Rough figures, taken from calculations and perturbed at random.

Going by approximate HSE06 hybrid DFT, the (+/0) CTL below the CBM for F on O's site next to a vacancy of Zn in wurtzite ZnO (P63mc) should be about 2.3 eV.
Method: approximate HSE06 hybrid DFT; property: (0/2−) CTL below the CBM; structure: Ca on Y's site next to interstitial H in cubic Y2O3 (Ia-3); value: 1.6 eV.
The predicted (−/2−) CTL below the CBM for a magnesium-for-tin substitution in tetragonal rutile SnO2, using approximate HSE06 hybrid DFT, is 1.29 eV.
For the aluminum–phosphorus complex (Al_Ge–P_Ge) in hexagonal GeO2 (remark: the host may rearrange around Al_Ge–P_Ge(-2); Al_Ge–P_Ge(-2) may not be converged; at or just beyond a band edge in HSE06), the (0/2−) CTL below the CBM expected from approximate HSE06 hybrid DFT is about -0.3 eV.
Note that the approximate HSE06 hybrid DFT (2+/0) CTL below the CBM for the fluorine–hydrogen complex (F_S–H_i) in molybdenite (MoS2) (P6_3/mmc) is 1.72 eV.
For the (0/−) CTL below the CBM of the magnesium–magnesium complex (Mg_Si–Mg_Si) in β-Si3N4 (remark: the host may rearrange around Mg_Si–Mg_Si(0); the host may rearrange around Mg_Si–Mg_Si(-1)), approximate HSE06 hybrid DFT yields 4.89 eV.
For the molybdenum–vacancy complex (Mo_W–V_W) in 2H-WSe2 (P6_3/mmc), we find the approximate HSE06 hybrid DFT (−/2−) CTL below the CBM to be 1.00 eV.
For the chlorine–vacancy complex (Cl_O–V_Al) in α-Al2O3 (R-3c) (remark: Cl_O–v_Al(+3) can rearrange into a lower defect; Cl_O–v_Al(+2) can rearrange into a lower defect; Cl_O–v_Al can rearrange into a lower defect), the (3+/2+) CTL below the CBM at the approximate HSE06 hybrid DFT level of theory is 7.15 eV.
We consider Mg on Ga's site next to a vacancy of Ga in wurtzite GaN (P63mc) (remark: Mg_Ga–v_Ga(-4) may not be converged; Mg_Ga–v_Ga can rearrange into a lower defect), for which the approximate HSE06 hybrid DFT (3−/4−) CTL below the CBM is about -0.72 eV.
For the silicon–zinc complex (Si_In–Zn_In) in bixbyite In2O3 (Ia-3), the approximate HSE06 hybrid DFT (+/0) CTL below the CBM is 1.62 eV.
The (2−/3−) CTL below the CBM obtained with approximate HSE06 hybrid DFT for the lithium–vacancy complex (Li_Mg–V_Mg) in MgO is 4.30 eV.
We report the approximate HSE06 hybrid DFT (4+/3+) CTL below the CBM for F on O's site next to N on O's site in rhombohedral LaAlO3 (R-3c) (remark: the host may rearrange around F_O–N_O(+3)) as about 3.70 eV.
With approximate HSE06 hybrid DFT, the (0/−) CTL below the CBM for the calcium–magnesium complex (Ca_Ga–Mg_Ga) in GaN is 3.0 eV.
